Rough figures, taken from calculations and perturbed at random

- alpha-Al2O3 (space group R-3c), Hf atom occupying an Al site paired with a Zr atom occupying an Al site: approximate HSE06 pair binding energy for a Fermi level at mid-gap -0.25 eV